Please note that all values here are machine-learned estimates of the indicated method's results, not actual calculations or measurements. Some random noise has been added.

The entry for interstitial Fe next to a vacancy on the Si sublattice in α-quartz SiO2 (remark: all defects neutral) records the ML-HSE06 defect-pair binding energy as 10.5 eV.
In ML-HSE06, the binding energy (drop in energy from two distant neutral defects to one neutral pair) associated with a single Mo interstitial in the first coordination shell of one Ru atom in an interstitial position in orthorhombic Si2N2O is 2.7 eV.
The predicted dopant segregation energy (positive if the dopant prefers the semiconductor interior to every interface site) for an extra C atom between lattice sites in the interfacial region of CaSi/Si(110) (remark: an idealized interface), using ML-r2SCAN, is -1.6 eV.
Here the relaxed separation work (lower of the values for leaving the impurity on the film or on the substrate) for a film of Rh(111) on O-ended delafossite-type PdCoO2(0001) with 0.71 ML of S at the interface (remark: not checked against measurements) is given by ML-r2SCAN as 0.1 J/m2.
We report the ML-HSE06 neutral-interstitial binding energy for the H_i defect held at a dopant-vacancy complex of composition Sn2V in Si as about 2.0 eV.
Property: pair binding strength (energy by which the neutral pair lies below its separate neutral constituents); system: Nb occupying one Ge site in the first coordination shell of Li at an interstitial site in SiGe, ordered as zinc blende (the real alloy is random); ML-HSE06 value: about 0.8 eV.
The binding energy (neutral pair relative to its separate neutral parts, positive if bound) obtained with ML-HSE06 for a pair of adjacent defects in zinc-blende BAs comprising the F-on-As substitution and substitutional Cu on the B site is about 2.6 eV.
Here the binding energy (drop in energy from two distant neutral defects to one neutral pair) for an interstitial Ni atom and the C interstitial in adjacent positions in the Sc2O3 (Ia-3) lattice is given by ML-HSE06 as about 4.4 eV.
We report the ML-HSE06 pair binding energy for substitutional Li on the Si site adjacent to Pd at a site normally held by Si in Si (remark: all defects neutral) as about 1.46 eV.
We consider fluorite-type CoSi2(110) covered first with 4.2e14 O atoms per square centimetre and then with NiAl(110) (remark: this method has passed no lab check, and failed one on pairs that react), for which the ML-r2SCAN+rVV10 relaxed adhesion energy (work per area to split the interface, minimized over which surface keeps the impurity) is 2.0 J/m².
[ML-r2SCAN+rVV10] The interfacial work of separation (both surfaces relaxed, impurity retained by the one that binds it more strongly) for ThO2(111) (fluorite structure) coated with Bi(0001), with Cl at an areal density of 3.3 nm^-2 at the boundary (remark: this method failed a lab check: a work of adhesion's change between two substrates) is 0.5 J/m².
This section concerns the nearest-neighbour pair of an interstitial Na atom and one Bi atom in place of a host Ge atom in germanium, whose association energy (energy released on pairing, with all species neutral) in ML-HSE06 is 0.3 eV.
Estimated binding energy (energy released when two neutral defects form a neutral pair) for a pair of adjacent defects in zinc-blende ZnS comprising the Ni interstitial and a single Pd interstitial (ML-HSE06): 1.0 eV.
For the pair stabilization energy (energy saved by combining two neutral defects into a neutral complex) of a single Na interstitial with substitutional Se on the Si site as its nearest neighbour in silicon, ML-HSE06 yields 0.3 eV.
In the ML-r2SCAN description of one Ni atom in an interstitial position at the interface between Ca5Ge3 and Si(001) (remark: an idealized interface), the segregation energy per dopant atom is -1.0 eV.
For the pair stabilization energy (energy saved by combining two neutral defects into a neutral complex) of a single Y atom replacing Cu with F at a site normally held by O as its nearest neighbour in Cu2O, ML-HSE06 yields 2.0 eV.
For an extra Ni atom between lattice sites held at a vacant site bordered by two Bi in substitutional positions in Ge (Fd-3m) (remark: all defects neutral), the interstitial-to-cluster binding energy expected from ML-HSE06 is 2.00 eV.
We consider one Hf atom in place of a host Si atom next to the Sc interstitial in 4H-SiC (remark: all defects neutral), for which the ML-HSE06 defect-pair binding energy is 0.1 eV.
